Surrogate-model predictions for possibly hypothetical materials (not first-principles results)

When the Sn$_{7}$As$_{10}$ (02$\bar{2}$1) surface (R32, no. 155) (from the bulk band edges) is calculated with ML-HSE06, the ionization energy is 5.2 eV. When the Ba$_{2}$P$_{7}$Cl (001) surface (P2$_{1}$/m, no. 11) (from the bulk band edges) is calculated with ML-HSE06, the ionization energy is 4.9 eV.